Machine-learning estimates, not calculations

formula; theory; remark; work of separation [J/m²]
hexagonal SrAg5 (0001)/orthorhombic CsCuO (110) interface; ML-predicted r2SCAN+rVV10; this method failed a lab check: work of separation; 0.39
tetragonal Ti4O5 (101)/cubic CaF2 (111) interface; ML-predicted r2SCAN+rVV10; this method failed a lab check: work of separation; 1.33
Al(111) on Ta3N5(110) (pseudobrookite structure); ML-predicted r2SCAN+rVV10; this method failed its lab check; 1.3
P63/mmc Ru(10-10) on P-6m2 TaN(11-20); ML-predicted r2SCAN+rVV10; -; 4.38
P4/mmm NbIr(110) on F-43m BAs(110); ML-predicted r2SCAN+rVV10; this method failed a lab check: work of separation; 3.29
Pm-3m TiRu(100) on I4/m Ba2CaWO6(110); ML-predicted r2SCAN+rVV10; this method failed a lab check: work of separation; 3.27
Pm-3m NbO(110) on Fm-3m SnF3(100); ML-predicted r2SCAN+rVV10; this method failed a lab check: work of separation; 2.49
Mo (110)/CaCO3 (10−14); ML-predicted r2SCAN+rVV10; this method failed a lab check: a work of adhesion's change between two substrates; 0.99